Surrogate-model predictions

Zr$_5$Si$_3$(10-10) with an Ir$_2$P(100) overlayer was studied in ML-predicted r2SCAN+rVV10, where its separation work equals 6 J m-2. Within ML-predicted r2SCAN+rVV10, Pm-3m Sc3InN(110) on P3121 IrGe4(0001) is found to have a separation work of 2.7 J m-2. Ni$_3$C(10-14) with a Sc$_5$Ge$_3$(10-10) overlayer was studied in ML-predicted r2SCAN+rVV10, where its separation work equals 4.2 J m-2. Within ML-predicted r2SCAN+rVV10, MgF$_2$(100) with a Rh(111) overlayer (remark: this method failed a lab check: work of separation) is found to have a separation work of 0.4 J m-2. Ca$_2$Nb$_2$O$_7$(110) with a Sr$_2$SnS$_4$(100) overlayer was studied in ML-predicted r2SCAN+rVV10, where its separation work equals 0.8 J m-2. Within ML-predicted r2SCAN+rVV10, TiH$_2$(112) with a ThN(111) overlayer is found to have a separation work of 2.4 J m-2. Within ML-predicted r2SCAN+rVV10, NbRuSb(110) with a CoPt(100) overlayer (remark: this method failed a lab check: work of separation) is found to have a separation work of 3.6 J m-2. Within ML-predicted r2SCAN+rVV10, Cmcm BaPd(010) on P4/mmm K2PdCl4(001) (remark: this method failed a lab check: work of separation) is found to have a separation work of 1 J m-2. rhombohedral LaAlO$_3$(11-20) with a hexagonal GaN(11-20) overlayer was studied in ML-predicted r2SCAN+rVV10, where its separation work equals 1.4 J m-2. P63/mcm Zr5Al3C(10-10) on I41/a BaWO4(001) was studied in ML-predicted r2SCAN+rVV10 (remark: this method failed a lab check: work of separation), where its separation work equals 0.9 J m-2. TaAs$_2$(20-1) with a LiPd(10-11) overlayer was studied in ML-predicted r2SCAN+rVV10, where its separation work equals 2.3 J m-2. Within ML-predicted r2SCAN+rVV10, SiO$_2$(101) [P4$_1$2$_1$2] with a Ba$_2$TiSi$_2$O$_8$(100) overlayer is found to have a separation work of 2.7 J m-2.